Properties predicted by machine learning for real and hypothetical materials (not simulated directly).

When rhombohedral FeV(BO3)2 in R-3, no. 148 is calculated with ML-r²SCAN+U, with PBEsol+U's ε∞, the static dielectric constant κ is 13.9.
We ran ML-r²SCAN with HSE06 band edges on the CdZnTe2(001)/ZrRu interface (remark: this method failed a lab check) and found that its E_c − E_F at the interface is 0.67 eV.